Estimated by a model fitted to DFT

We ran ML-estimated HSE06 on the Ni-S pair (Ni_i–S_O) in m-ZrO2 (remark: shallow levels aren't counted) and found that its Ec − ε(6+/4+) is 4.16 eV.
We ran ML-estimated HSE06 on Te on As's site next to W on Ga's site in zinc-blende GaAs (F-43m) (remark: shallow levels aren't counted) and found that its Ec − ε(2+/+) is 0.72 eV.
We ran estimated HSE06 on a vacancy of Y next to interstitial Fe in cubic Y2O3 (Ia-3) (remark: shallow levels aren't counted) and found that its Ec − ε(2-/3-) is 0.49 eV.
When the K-C pair (K_i–C_i) in CaF2 (No. 225) is calculated with ML-estimated HSE06 (remark: shallow levels aren't counted), the Ec − ε(4+/3+) is 7.43 eV.
We ran surrogate HSE06 on the vacancy-Be pair (V_Hf–Be_Hf) in HfSiO4 (No. 141) (remark: shallow levels aren't counted) and found that its Ec − ε(2-/3-) is 4.91 eV.
We ran surrogate HSE06 on the Ca-Be pair (Ca_Mg–Be_Mg) in MgO (remark: shallow levels aren't counted) and found that its donor ionization energy (+/0) is 6.01 eV.
When the H-Be pair (H_i–Be_i) in GaN is calculated with ML-HSE06 (remark: shallow levels aren't counted), the Ec − ε(3+/+) is 1.76 eV.
We ran ML-predicted HSE06 on the Mn-C pair (Mn_i–C_O) in theta-Al2O3 (remark: shallow levels aren't counted) and found that its Ec − ε(-/2-) is 0.51 eV.
When the O-Y pair (O_i–Y_Si) in α-quartz SiO2 (No. 154) is calculated with estimated HSE06 (remark: shallow levels aren't counted), the Ec − ε(2+/+) is 7.09 eV.
We ran ML-HSE06 on the H-Na pair (H_i–Na_Hf) in m-HfO2 (remark: shallow levels aren't counted) and found that its donor ionization energy (+/0) is 5.13 eV.
When the Mg-Hf pair (Mg_Be–Hf_Be) in wurtzite BeO is calculated with ML-estimated HSE06 (remark: shallow levels aren't counted), the Ec − ε(2+/+) is 3.24 eV.
We ran surrogate HSE06 on the Co-Li pair (Co_i–Li_Zn) in ZnO (remark: shallow levels aren't counted) and found that its donor ionization energy (+/0) is 0.56 eV.
When Cu on Hf's site next to Sb on Hf's site in HfZrO4 (Pc) (an ordered alloy) is calculated with surrogate HSE06 (remark: shallow levels aren't counted), the Ec − ε(-/2-) is 2.87 eV.
We ran ML-estimated HSE06 on the In-Co pair (In_Si–Co_Si) in Si (remark: shallow levels aren't counted) and found that its Ec − ε(0/-) is 0.32 eV.